Approximate values from a learned model (not simulated directly)

Task: estimate the ML-r²SCAN+rVV10 and r²SCAN result for Ga2Te3 (I4_1md).
Answer: largest clamped film e31f 0.080 C/m²

Task: estimate the ML-r²SCAN+rVV10 and r²SCAN result for ZnCdTeSe (Cc).
Answer: largest clamped film e31f 0.100 C/m²

Task: estimate the ML-r²SCAN result for Li2CdSiTe2S2 (P4122).
Answer: largest clamped film e31f 0.117 C/m²

Q: What does ML-r²SCAN+rVV10 and r²SCAN give for SiGe3Se5S3 (Pmn2_1)?
A: The largest clamped film e31f is 0.076 C/m².

Task: estimate the ML-r²SCAN result for Si9As4P8Ir3 (I-42m).
Answer: largest clamped film e31f 0.134 C/m²

Q: What does ML-r²SCAN give for Cs3SeF (R3)?
A: The largest clamped film e31f is 0.196 C/m².

Q: What does ML-r²SCAN+rVV10 and r²SCAN give for ZnInGaTeS3 (P1)?
A: The largest clamped film e31f is 0.262 C/m².

Q: What does ML-r²SCAN and HSE06 give for Sm2GeB2O8 (P21)?
A: The largest clamped film e31f is 0.50 C/m².

Q: What does ML-r²SCAN give for Ra2AlSbO6 (R3)?
A: The largest clamped film e31f is 0.46 C/m².

Task: estimate the ML-r²SCAN result for Mg7PaGe5N13 (I-4m2).
Answer: largest clamped film e31f 0.59 C/m²

Task: estimate the ML-r²SCAN+rVV10 and r²SCAN result for CdZn4Te4S (Imm2).
Answer: largest clamped film e31f 0.044 C/m²

Q: What does ML-r²SCAN+U and HSE06 give for OsScTlF6 (Cm)?
A: The largest clamped film e31f is 0.326 C/m².